These calculated values have been blurred a little, so none is exact

approximate HSE06 predicts that Al(Ga)-Oᵢ in monoclinic Ga₂O₃ has a binding energy (> 0 is attractive) for (Al(Ga)-Oᵢ)• formed from Al(Ga)× + Oᵢ• of 0.18 eV. approximate HSE06 gives Be(Ga)-Vac(Ga) in GaSb a binding energy (> 0 is attractive) for n-type limit, EF = Ec of -0.9 eV. approximate HSE06 predicts that N(O)-Y(La) in hexagonal La₂O₃ (remark: the host may rearrange around N_O–Y_La(+4); N_O(+4) may not be converged) has a binding energy (> 0 is attractive) for (N(O)-Y(La))•••• formed from N(O)•••• + Y(La)× of 0.5 eV. approximate HSE06 predicts that Nb(Hf)-Hᵢ in monoclinic HfO₂ has a binding energy (> 0 is attractive) for (Nb(Hf)-Hᵢ)•• formed from Nb(Hf)• + Hᵢ• of -0.29 eV. approximate HSE06 gives Vac(Mo)-Hᵢ in 2H-MoS₂ [No. 194] a binding energy (> 0 is attractive) for (Vac(Mo)-Hᵢ)× formed from Vac(Mo)′ + Hᵢ• of 1.63 eV. approximate HSE06 gives Ge(Si)-Pt(Si) in Si a binding energy (> 0 is attractive) for neutral defects of 0.36 eV. approximate HSE06 predicts that Y(Zr)-Hᵢ in m-ZrO₂ has a binding energy (> 0 is attractive) for (Y(Zr)-Hᵢ)• formed from Y(Zr)× + Hᵢ• of 0.28 eV. approximate HSE06 gives Zn(Ga)-Vac(O) in InGaZnO₄ [No. 10] (ordered arrangement of the alloy atoms) a binding energy (> 0 is attractive) for n-type limit, EF = Ec of 0.25 eV. approximate HSE06 predicts that Mg on Si's site next to Mg on Si's site in α-quartz SiO2 [P3221] (remark: Mg_Si–Mg_Si(-3) may not be converged; Mg_Si–Mg_Si can rearrange into a lower defect) has a binding energy (> 0 is attractive) for (Mg(Si)-Mg(Si))′′′ formed from Mg(Si)′′ + Mg(Si)′ of -0.64 eV. approximate HSE06 gives Mg on Ga's site next to O on P's site in zinc-blende GaP [F-43m] a binding energy (> 0 is attractive) for (Mg(Ga)-O(P))′′ formed from Mg(Ga)′ + O(P)′ of 0.74 eV. approximate HSE06 predicts that Ti(Hf)-Vac(O) in hafnon (HfSiO₄) has a binding energy (> 0 is attractive) for (Ti(Hf)-Vac(O))•• formed from Ti(Hf)× + Vac(O)•• of 0.49 eV. approximate HSE06 predicts that P(Ge)-Vac(Ge) in Ge has a binding energy (> 0 is attractive) for EF = Ev + Eg/2 of 1.08 eV. approximate HSE06 predicts that Li(Zn)-Li(Zn) in ZnSe has a binding energy (> 0 is attractive) for neutral defects of 1.02 eV. approximate HSE06 predicts that F(O)-Zr(Al) in α-Al₂O₃ has a binding energy (> 0 is attractive) for neutral defects of 1.58 eV. approximate HSE06 predicts that Be(Ga)-S(N) in GaN has a binding energy (> 0 is attractive) for n-type limit, EF = Ec of 1.13 eV. approximate HSE06 predicts that Li(Zn)-Vac(Zn) in ZnO (remark: Li_Zn probably holds its hole too weakly here) has a binding energy (> 0 is attractive) for n-type limit, EF = Ec of -0.92 eV.